Machine-learning estimates, not calculations

## InGaZnO4 (space group P2/m, #10), cadmium–rhenium complex (Cd_Ga–Re_Zn), alloy in an ordered configuration
ML-predicted hybrid DFT (HSE06) results
remark: shallow levels aren't counted
triple donor level (2+/3+) above Ev: 1.28 eV